Machine-learning estimates, not calculations

ML-predicted r2SCAN+rVV10 gives cubic ZrB12 (100)/tetragonal FePt (001) a work of separation of 5.05 J/m².
ML-predicted r2SCAN+rVV10 predicts that t-HfO2 (001)/tetragonal Rb2HgO2 (001) has a work of separation of 0.29 J/m².
ML-predicted r2SCAN+rVV10 predicts that cubic LaMg2 (100)/3C-Ag (100) has a work of separation of 1.85 J/m².
ML-predicted r2SCAN+rVV10 gives zircon-type HfSiO4 (110)/cubic KCl (100) a work of separation of 0.29 J/m².
ML-predicted r2SCAN+rVV10 predicts that hexagonal MoC (10-10)/tetragonal TaP (001) has a work of separation of 5.56 J/m².
ML-predicted r2SCAN+rVV10 predicts that Be (0001)/SnO2 (100) (remark: this method failed a lab check: a work of adhesion's change between two substrates) has a work of separation of 3.05 J/m².
ML-predicted r2SCAN+rVV10 predicts that orthorhombic Cu2SnTe3 (010)/tetragonal Ba2ZrO4 (110) (remark: this method failed a lab check: work of separation) has a work of separation of 0.58 J/m².
ML-predicted r2SCAN+rVV10 predicts that cubic ZrRu (110)/orthorhombic YGe (010) has a work of separation of 2.88 J/m².
ML-predicted r2SCAN+rVV10 predicts that face-centered cubic Al (100)/β-DyH2 (110) has a work of separation of 1.28 J/m².
ML-predicted r2SCAN+rVV10 gives rhombohedral ZnTiO3 (0001)/cubic Rb2Se (111) a work of separation of 0.69 J/m².
ML-predicted r2SCAN+rVV10 gives tetragonal CuAl2 (110)/α-GaF3 (0001) (remark: this method failed a lab check: work of separation) a work of separation of 1.95 J/m².
ML-predicted r2SCAN+rVV10 predicts that P3121 Te(10-10) on Fm-3m PbS(100) has a work of separation of 0.33 J/m².
ML-predicted r2SCAN+rVV10 gives Pd(111) on TiC(001) (rock salt structure) (remark: this method has passed no lab check, and failed one on pairs that react) a work of separation of 3.02 J/m².
ML-predicted r2SCAN+rVV10 predicts that hexagonal CaAgP (10-10)/cubic CuBr (111)A has a work of separation of 1.81 J/m².
ML-predicted r2SCAN+rVV10 gives Sr (111)/YSi (111) (remark: this method has passed no lab check, and failed one on pairs that react) a work of separation of 1.16 J/m².
ML-predicted r2SCAN+rVV10 gives hexagonal Nb3Se4 (10-10)/B2 SmRh (110) a work of separation of 2 J/m².
ML-predicted r2SCAN+rVV10 gives trigonal IrGe4 (0001)/orthorhombic Cu3Sn (021) a work of separation of 1.99 J/m².
ML-predicted r2SCAN+rVV10 gives Pm-3m LaSn3(100) on Fm-3m LuS(100) a work of separation of 1.38 J/m².
ML-predicted r2SCAN+rVV10 predicts that Ga (010)/LiTaO3 (11−20) (remark: this method failed a lab check: a work of adhesion's change between two substrates) has a work of separation of 0.88 J/m².
ML-predicted r2SCAN+rVV10 gives Pm-3m MgAg(111) on Pm-3m ZrRh3(111) a work of separation of 2.9 J/m².
ML-predicted r2SCAN+rVV10 predicts that I4/mmm In(101) on Pm-3m LaMg(110) has a work of separation of 1.76 J/m².
ML-predicted r2SCAN+rVV10 predicts that Fm-3m Ni(111) on Pm-3n V3Sb(110) has a work of separation of 4.68 J/m².
ML-predicted r2SCAN+rVV10 gives orthorhombic perovskite SrNbO3 (010)/cubic KMgF3 (100) (remark: this method failed a lab check: work of separation) a work of separation of 2.05 J/m².
ML-predicted r2SCAN+rVV10 predicts that monoclinic Ni3Sn4 (100)/tetragonal MgAs4 (101) (remark: this method failed a lab check: work of separation) has a work of separation of 1.42 J/m².
ML-predicted r2SCAN+rVV10 gives hexagonal PtSb (10-11)/α-Ga (100) a work of separation of 2.04 J/m².
ML-predicted r2SCAN+rVV10 predicts that tetragonal Zr3GeO8 (001)/cubic SrF2 (111) has a work of separation of 1.13 J/m².
ML-predicted r2SCAN+rVV10 gives tetragonal SrWO4 (001)/tetragonal SrTiN2 (001) a work of separation of 0.84 J/m².
ML-predicted r2SCAN+rVV10 predicts that I4/mmm In(110) on P-421m AgYTe2(001) (remark: this method failed a lab check: work of separation) has a work of separation of 0.5 J/m².
ML-predicted r2SCAN+rVV10 gives face-centered cubic Pb (100)/1T-PtTe2 (0001) a work of separation of 0.64 J/m².
ML-predicted r2SCAN+rVV10 predicts that tetragonal CoGa3 (111)/cubic FeNi3 (111) has a work of separation of 3.25 J/m².
ML-predicted r2SCAN+rVV10 predicts that P-6m2 LiPd(10-11) on Pm-3m ThTe(110) has a work of separation of 1.89 J/m².
ML-predicted r2SCAN+rVV10 predicts that tetragonal MnIr (112)/full-Heusler Co2FeAl (100) has a work of separation of 4.26 J/m².